Surrogate-model predictions

FeSi(100)/RuSe<sub>2</sub>(100) interface by ML-predicted r2SCAN+rVV10 → interfacial work of separation 2.71 J/m²
SrTl(100)/InP(100) interface by ML-predicted r2SCAN+rVV10 (remark: this method failed a lab check: work of separation) → interfacial work of separation 2.22 J/m²
R-3m KErS2(0001) on P63/mmc ScAl3C3(0001) by ML-predicted r2SCAN+rVV10 → interfacial work of separation 0.45 J/m²
Sr(111) on a MoO<sub>2</sub>(−101) (tugarinovite type) substrate by ML-predicted r2SCAN+rVV10 (remark: this method has passed no lab check, and failed one on pairs that react) → interfacial work of separation 2.39 J/m²
ScB<sub>2</sub>(10-11)/NbRu(101) interface by ML-predicted r2SCAN+rVV10 → interfacial work of separation 4.82 J/m²
Cr<sub>3</sub>C(011)/Ba<sub>2</sub>OTe(001) interface by ML-predicted r2SCAN+rVV10 (remark: this method failed a lab check: work of separation) → interfacial work of separation 1.11 J/m²
Ru<sub>5</sub>Si<sub>3</sub>(100)/Ag<sub>2</sub>BaGeS<sub>4</sub>(110) interface by ML-predicted r2SCAN+rVV10 (remark: this method failed a lab check: work of separation) → interfacial work of separation 2.04 J/m²
AuSn(0001)/Sr<sub>3</sub>V<sub>2</sub>O<sub>8</sub>(0001) interface by ML-predicted r2SCAN+rVV10 (remark: this method failed a lab check: work of separation) → interfacial work of separation 0.66 J/m²
TiN(100)/CsAu(100) interface by ML-predicted r2SCAN+rVV10 (remark: this method failed a lab check: work of separation) → interfacial work of separation 0.68 J/m²
YPt<sub>2</sub>(110)/CeO<sub>2</sub>(110) interface by ML-predicted r2SCAN+rVV10 (remark: this method failed a lab check: work of separation) → interfacial work of separation 2.45 J/m²
Pbcn Mo2C(111) on F-43m LiZnN(100) by ML-predicted r2SCAN+rVV10 (remark: this method failed a lab check: work of separation) → interfacial work of separation 3.24 J/m²
SnSb<sub>2</sub>Te<sub>4</sub>(0001)/KLuS<sub>2</sub>(10-14) interface by ML-predicted r2SCAN+rVV10 → interfacial work of separation 0.36 J/m²
Ti<sub>5</sub>Si<sub>3</sub>(0001)/Ar(111) interface by ML-predicted r2SCAN+rVV10 (remark: this method failed a lab check: work of separation) → interfacial work of separation 0.24 J/m²
Sc<sub>2</sub>C(0001)/Pd(110) interface by ML-predicted r2SCAN+rVV10 → interfacial work of separation 4.56 J/m²
Fd-3m YRh2(110) on Cc Cu2SiSe3(010) by ML-predicted r2SCAN+rVV10 (remark: this method failed a lab check: work of separation) → interfacial work of separation 2.64 J/m²
ScGe<sub>2</sub>(021)/Ag(110) interface by ML-predicted r2SCAN+rVV10 → interfacial work of separation 1.95 J/m²